Estimates, from a fitted model

# ML-estimated band gap [eV]; ML-estimated melting point [K]; ML-estimated heat conductivity [W/(m K)]; ML-estimated atomic volume Ω [Å^3]; ML-estimated Debye temperature [K]
BrHoO4Sb2, 2.33, 1306, 1.8, 16.5, 309
Ba3Nb5NO14, 2.61, 1757, 1.5, 13.9, 432
CaSe4Sr3, 3.72, 2143, 4.8, 29, 270
MnS3Sb, 1.45, 977, 1.5, 22, 244
CsSe2Y, 3.16, 1715, 1.8, 32, 218
H2C3Cl, 3.47, 430, 2.8, 12.5, 227
Cl3La3MoO6, 3.36, 1610, 1.6, 16.4, 322
CuSe0.75S1.25Ga, 2.12, 1369, 3.6, 19.8, 311
Cl8Cs6Ni, 3.69, 839, 0.59, 36, 143
Cs2HgSi3Te8, 1.43, 831, 0.47, 37, 125
Ba3Ag2(GeS4)2, 2.72, 1331, 0.66, 25, 238
AgCr0.32In0.68S2, 1.38, 1179, 0.56, 21, 202
MgO6Pb2, 1.86, 1416, 7.6, 12.6, 367
CaCrNaSb3, 0.37, 1028, 3.0, 27, 194
Mn1.2Ba1.8Sb2TeO9, 2.73, 1446, 1.5, 15.1, 326
BaCd2N2, 0.96, 1328, 5.2, 17.6, 307